Rough figures, taken from calculations and perturbed at random

3C-SiC, In interstitial migration, triply positive; approximate DFT (r2SCAN); migration barrier in all three dimensions: 3.72 eV
monoclinic HfO2 (No. 14), S(O)-O(i) pair; approximate hybrid DFT (HSE06) (remark: S_O–O_i(+4) has rearranged away from the named sites); pairing energy for (S(O)–O(i))^{••••} formed from S(O)^{••••} + O(i)^{×} (positive means attraction): 3.54 eV
YOF (R-3m), Fe migration by the interstitial mechanism, rhombohedral, charge +1, unpaired electrons: 3; approximate DFT (r2SCAN); migration barrier within the (0 0 1) plane: 2.26 eV
2H-MoS2 (P63/mmc), O on S's site next to Re on Mo's site; approximate hybrid DFT (HSE06) (remark: the donor level of Re_Mo is probably too deep); pairing energy for (O(S)–Re(Mo))^{×} formed from O(S)^{×} + Re(Mo)^{×} (positive means attraction): -0.27 eV
ZnSe, Hf interstitial migration, net charge +4; approximate DFT (r2SCAN) (remark: In r2SCAN a form with the displaced host atom further from the guest, or the host further rearranged, lies up to 0.1 eV below the lowest compact form); migration barrier in all three dimensions: 0.77 eV
GaN, C(Ga)-C(N) pair; approximate hybrid DFT (HSE06); donor ionization energy (0/1+): 2.01 eV
Si2N2O (No. 36), C(N)-P(Si) pair; approximate hybrid DFT (HSE06); pairing energy for (C(N)–P(Si))′′ formed from C(N)′ + P(Si)′ (positive means attraction): -0.66 eV
hexagonal La2O3 (No. 164), Si(La)-Y(La) pair; approximate hybrid DFT (HSE06); pairing energy for neutral defects (positive means attraction): 0.56 eV
HfZrO4 (No. 7), Al(Zr)-Si(Hf) pair, an ordered alloy; approximate hybrid DFT (HSE06); pairing energy for neutral defects (positive means attraction): 0.01 eV
rutile SnO2, Nb(Sn)-V(O) pair; approximate hybrid DFT (HSE06) (remark: at or just beyond a band edge in HSE06); (0/1+) level relative to the valence band maximum: 3.62 eV
rhombohedral LaAlO3, Hf(Al)-Sr(La) pair; approximate hybrid DFT (HSE06); pairing energy for neutral defects (positive means attraction): 5.72 eV
2H-WSe2, V(Se)-H(i) pair; approximate hybrid DFT (HSE06); pairing energy for (V(Se)–H(i))′ formed from V(Se)′ + H(i)^{×} (positive means attraction): 2.12 eV
GaSb (F-43m), Cu migration by the interstitial mechanism, zinc-blende, charge +1; approximate DFT (r2SCAN); migration barrier in all three dimensions: 0.79 eV
c-In2O3, Si(In)-Si(In) pair; approximate hybrid DFT (HSE06); (2+/3+) level relative to the valence band maximum: 0.07 eV
monoclinic ZrO2 (No. 14), Ge(Zr)-Sr(Zr) pair; approximate hybrid DFT (HSE06) (remark: the host may rearrange around Ge_Zr–Sr_Zr(+1); a lower state of Ge_Zr–Sr_Zr(+1) may be missing; the host may rearrange around Sr_Zr(+2)); pairing energy for Fermi level at the host's own trapped hole's level (positive means attraction): 0.75 eV
CuAu-I ordered InGaAs2, Si(In)-V(In) pair, an ordered alloy; approximate hybrid DFT (HSE06) (remark: v_In can rearrange into a lower defect); pairing energy for neutral defects (positive means attraction): 1 eV
CdTe, V(Cd)-H(i) pair; approximate hybrid DFT (HSE06); pairing energy for (V(Cd)–H(i))^{•} formed from V(Cd)^{×} + H(i)^{•} (positive means attraction): 0.65 eV
MgO, Li(Mg)-N(O) pair; approximate hybrid DFT (HSE06); acceptor ionization energy (1-/0): 2.35 eV
rhombohedral LiTaO3, Cl interstitial migration, singly negative; approximate hybrid DFT (HSE06) (remark: In r2SCAN another form that isn't compact lies up to 0.3 eV below the one that the barrier counts from); migration barrier in all three dimensions: 1 eV
wurtzite AlN (P63mc), Ca on Al's site next to Mg on Al's site; approximate hybrid DFT (HSE06); pairing energy for (Ca(Al)–Mg(Al))′′ formed from Ca(Al)′ + Mg(Al)′ (positive means attraction): -0.42 eV
InP, Si(In)-V(P) pair; approximate hybrid DFT (HSE06); (1+/2+) level relative to the valence band maximum: 0.48 eV
tetragonal SrTiO3, Co interstitial migration, triply positive, unpaired electrons: 2; approximate DFT (r2SCAN) (remark: If the spin changes on the way, to 4 unpaired electrons, the barrier in HSE06 could be as low as 1.76 eV); migration barrier in all three dimensions: 1.97 eV
zinc-blende AlAs (F-43m), Si on Al's site; approximate hybrid DFT (HSE06) (remark: at or just beyond a band edge in HSE06); (1-/1+) level relative to the valence band maximum: 1.89 eV
α-quartz SiO2 (P3221), C on Si's site next to S on O's site; approximate hybrid DFT (HSE06) (remark: C_Si–S_O(-2) can rearrange into a lower defect; some electrons of C_Si–S_O(-2) may be the host's own; C_Si–S_O can rearrange into a lower defect; the host may rearrange around C_Si–S_O(-2); some electrons of C_Si(-2) may be the host's own; the host may rearrange around C_Si(-2)); pairing energy for (C(Si)–S(O))′′ formed from C(Si)′′ + S(O)^{×} (positive means attraction): 1.87 eV